Estimates for ideal, clean interfaces

ML-r2SCAN+rVV10 predicts that P42/mnm RuO2(110) on I4/mcm Ni2B(211) has a work per unit area to separate the interface into two free surfaces of 2.44 J/m².